Estimated by a model fitted to DFT

compound  theory  remark  ideal work of separation [J/m2]
Re(0001) on MoC(10−11) (tungsten carbide structure)  ML-estimated r2SCAN+rVV10  this method has passed no lab check, and failed one on pairs that react  4.89
P42/n Zr3Si(110) on P4/nmm SnO(001)  ML-estimated r2SCAN+rVV10  this method failed a lab check: work of separation  2.14
film of tetragonal Sr2ZnN2(001) on cubic K2Se(111)  ML-estimated r2SCAN+rVV10  -  0.35
film of orthorhombic NiSi(111) on orthorhombic CaAg(001)  ML-estimated r2SCAN+rVV10  -  2.34
film of cubic MgSe(100) on zircon-type HfSiO4(101)  ML-estimated r2SCAN+rVV10  -  1.04
film of bcc K(111) on hexagonal LiO(10-10)  ML-estimated r2SCAN+rVV10  this method failed a lab check: work of separation  1.32
film of hexagonal ScAl3C3(0001) on cubic Li2S(111)  ML-estimated r2SCAN+rVV10  -  1.77
Pnma PtSi(100) on Immm Li2PdO2(011)  ML-estimated r2SCAN+rVV10  this method failed a lab check: work of separation  1.61
P4/mbm Hf3Si2(111) on Fm-3m Al(100)  ML-estimated r2SCAN+rVV10  -  3.16
film of cubic LuRh2(110) on CsCl-type HoHg(110)  ML-estimated r2SCAN+rVV10  -  3.32
film of tetragonal CuAu(101) on rock-salt KH(110)  ML-estimated r2SCAN+rVV10  this method failed a lab check: work of separation  0.93
film of orthorhombic IrGe(101) on monoclinic XeF3(10-1)  ML-estimated r2SCAN+rVV10  this method failed a lab check: work of separation  2.8
film of tetragonal TiAl3(001) on pyrochlore Bi2Ir2O7(100)  ML-estimated r2SCAN+rVV10  -  3.12
film of cubic FeNi3(111) on cubic CoSi2(111)  ML-estimated r2SCAN+rVV10  -  4
R-3m YOF(0001) on Cmcm AgCuS(001)  ML-estimated r2SCAN+rVV10  -  0.46
Cmcm Hf3AlN(001) on P4/mbm V3B2(201)  ML-estimated r2SCAN+rVV10  -  3.99
film of cubic SrPd2(100) on tetragonal Cu2CdSiTe4(001)  ML-estimated r2SCAN+rVV10  this method failed a lab check: work of separation  1.38
film of orthorhombic SrRuO3(100) on trigonal Ta2C(01-11)  ML-estimated r2SCAN+rVV10  -  3.68
P-6m2 TaN(11-20) on Pm-3n W(100)  ML-estimated r2SCAN+rVV10  -  5.27
film of trigonal SiTe2(0001) on cubic SrTl(110)  ML-estimated r2SCAN+rVV10  -  1.34
film of rhombohedral RhF3(01-12) on orthorhombic FeP2(010)  ML-estimated r2SCAN+rVV10  -  2.13
Fm-3m Au(111) on Pmmn Ag3Sn(001)  ML-estimated r2SCAN+rVV10  -  1.84
film of bcc Li(111) on hexagonal Mo2GaC(0001)  ML-estimated r2SCAN+rVV10  -  2.57
film of hexagonal AuSn(10-10) on monoclinic Nb2Se(001)  ML-estimated r2SCAN+rVV10  -  1.01
film of cubic CsCl(100) on cubic Mg3NF3(100)  ML-estimated r2SCAN+rVV10  -  0.51
film of cubic CdSe(110) on cubic RbGeI3(110)  ML-estimated r2SCAN+rVV10  -  0.25
film of fcc Co(100) on tetragonal LaOF(101)  ML-estimated r2SCAN+rVV10  this method failed a lab check: work of separation  1
I4/mmm VNi3(112) on R-3 La4Ti3O12(0001)  ML-estimated r2SCAN+rVV10  this method failed a lab check: work of separation  1.64
I4/mmm Na4OI2(001) on Aea2 Si2CN4(100)  ML-estimated r2SCAN+rVV10  -  0.41
film of trigonal AgScSe2(10-12) on monoclinic SrGa4O7(100)  ML-estimated r2SCAN+rVV10  -  1.26
Fm-3m Co2MnAl(100) on P21/c Co2Al9(001)  ML-estimated r2SCAN+rVV10  -  4.21
film of tetragonal Ca4As2O(001) on rock-salt KH(100)  ML-estimated r2SCAN+rVV10  -  0.47